| Formula | Space group | Theory | Bulk modulus B [GPa] |
|---|---|---|---|
| CrCs2F6In | P21, no. 4 | ML-r²SCAN | 27 |
| Au2Ag7Al | P-4m2 | ML-r²SCAN | 113 |